Source of all values: a machine-learned model estimating the named method's output, not calculations or measurements. Some random noise has been added.

Method: estimated r2SCAN; property: bulk-to-interface segregation energy; structure: the S interstitial placed at the Cr (bcc)-on-Si(111) interface (remark: an idealized interface); value: -1.5 eV.
Density functional theory with estimated r2SCAN puts the solute segregation energy (energy with the dopant at its preferred interface site less that with it in the semiconductor) for an interstitial Fe atom in the interfacial region of HfSi/Ge(110) (remark: an idealized interface) at -3.2 eV.
With exchange and correlation described by estimated HSE06, the binding energy (positive if they attract) (between neutral defects) for Cl incorporated on the O sublattice neighboring Si incorporated on the O sublattice in rutile titanium(IV) oxide (P42/mnm) is about 0.5 eV.
The estimated HSE06 prediction for the binding energy (positive if they attract) (between neutral defects) of the C-Re pair (C$_\text{Si}$–Re$_\text{Ge}$) in zinc blende SiGe (compositionally ordered alloy) is 0.6 eV.
Applied to Ta-terminated ε-TaN-structured TaN(0001) covered first with 8.6e14 atoms/cm² of F and then with Ni(111) (remark: this method has passed no lab check, and failed one on pairs that react), estimated r2SCAN+rVV10 gives the work of separation (relaxed separated slabs minus the joined interface, per unit area, with the impurity on its preferred side) as about 0.7 J/m².
Q: What is the estimated r2SCAN relaxed work of separation (impurity left on the energetically preferred surface) for the Sn(100)/RuSi(110) interface after the addition of a sheet density of 9.8e14 O atoms per cm² (remark: not checked against measurements)? A: about 0.3 J/m².
Result for an overlayer of Sn(100) on Ti-terminated Ti5Si3(0001) with Cl at 3/4 monolayer coverage at the buried interface (remark: this method has passed no lab check, and failed one on pairs that react), estimated r2SCAN+rVV10 level, work of separation (relaxed separated slabs minus the joined interface, per unit area, with the impurity on its preferred side): about 0.6 J/m².
Property: binding energy (positive if they attract) (between neutral defects); system: the germanium-iron pair (Ge_Si–Fe_Hf) in hafnon (hafnium orthosilicate); estimated HSE06 value: 1.1 eV.
Here the binding energy for Ti on the W sublattice and a single Ta atom replacing W on neighbouring sites in monolayer WSe2 (remark: all defects neutral) is given by estimated HSE06 as 0.70 eV.
In this work, the impurity-modified work of separation for the Bi(0001)/ZnO(10-10) boundary decorated with 6.0 atoms of Ti per square nanometre (remark: this method failed a lab check: a work of adhesion's change between two substrates) at the estimated r2SCAN+rVV10 level is about 1.89 J/m².
Property: binding energy (positive if they attract) (between neutral defects); system: Au on Sn's site next to interstitial W in rutile SnO2 (P42/mnm); estimated HSE06 value: about 4.4 eV.
Q: What is the estimated HSE06 total vacancy-dopant binding energy for a vacancy decorated with one Al and two Se on adjacent substitutional sites in diamond-cubic germanium (#227) (remark: all defects neutral)? A: about 4.99 eV.
This section concerns the Ni_Si–Y_Si pair in silicon-I, whose complex binding energy for neutral defects (positive = bound) in estimated HSE06 is about 1.9 eV.
In estimated HSE06, the complex binding energy (neutral pair from neutral constituents, positive = bound) associated with a substitutional cobalt dopant complexed with a substitutional fluorine dopant in Si is 2.1 eV.
Applied to Sn(100) deposited over 7.9e14 atoms/cm² of Al on CaF2(111) (remark: this method failed a lab check: a work of adhesion's change between two substrates), estimated r2SCAN+rVV10 gives the work of separation as 0.4 J/m².
